## amorphous Ti$_{0.6}$B$_{0.26}$La$_{0.14}$O$_{1.8}$
ML-r²SCAN+rVV10 results
remark: a learned potential made the glass
formation energy E$_{f}$: -3.20 eV atom⁻¹

## amorphous Ti35Ta29La29Ir7 oxide
ML-r²SCAN+rVV10 results
remark: a learned potential made the glass
formation energy E$_{f}$: -3.29 eV atom⁻¹

## amorphous P16Te84
ML-r²SCAN+rVV10 results
remark: a learned potential made the glass
formation energy E$_{f}$: 0.16 eV atom⁻¹

## amorphous Bi$_{0.7}$B$_{0.18}$Ti$_{0.12}$O$_{1.56}$
ML-r²SCAN+rVV10 results
remark: a learned potential made the glass
formation energy E$_{f}$: -1.78 eV atom⁻¹

## amorphous Ti$_{0.41}$Mg$_{0.33}$Zr$_{0.26}$O$_{1.67}$
ML-r²SCAN+rVV10 results
remark: a learned potential made the glass
formation energy E$_{f}$: -3.33 eV atom⁻¹

## amorphous Fe$_{0.79}$Si$_{0.04}$B$_{0.17}$
ML-r²SCAN results
remark: a learned potential made the glass
formation energy E$_{f}$: 0.02 eV atom⁻¹

## amorphous Ge$_{0.3}$Sb$_{0.34}$S$_{0.36}$
ML-r²SCAN+rVV10 results
remark: a learned potential made the glass
formation energy E$_{f}$: -0.06 eV atom⁻¹

## amorphous Ge58Te42
ML-r²SCAN+rVV10 results
remark: a learned potential made the glass
formation energy E$_{f}$: 0.10 eV atom⁻¹